# Approximate values from a learned model for possibly hypothetical materials

Formula; Space group; System; Functional; Result
Ba2HfO4; I4/mmm; (001) surface, from the bulk band edges; ML-r2SCAN; ionisation energy 3.89 eV
Au(001) on Si-ended La2SiO5(010) (X1 oxyorthosilicate structure); -; -; ML-r²SCAN+rVV10 with HSE06 band edges; Ec − EF at the interface 3.03 eV